AgRhS2 (R-3m) / ML-DFT-r2SCAN / bulk modulus 98 GPa
CoNiGe (P312), (11-24) face / ML-DFT-r2SCAN / surface energy 1.56 J/m²
diselenium diiodide (Aea2), (101) face / ML-r2SCAN+rVV10 / surface energy 0.18 J/m²
NaInAl2Se4 (I422) / ML-r2SCAN+rVV10 / hole mass 0.69 m_e
In0.875Ga0.125As/Al0.25Ga0.75As0.375P0.625 on InAs(001) / ML-HSE06 + SOC (remark: this method failed a lab check) / hole barrier from the first layer into the second -0.09 eV
Sc5Mg4Zn2 (Pbam), neutral vacancy on the Sc sublattice, Sc-rich / ML-DFT-r2SCAN / formation energy 1.66 eV
Ca2LaSbO6 (R-3), (40-41) face, from the bulk band edges / ML-DFT-r2SCAN / ionization energy 5.43 eV
PdCl2 (2L) / ML-r2SCAN+rVV10 (remark: this method failed a lab check) / work of separation 0.258 J/m²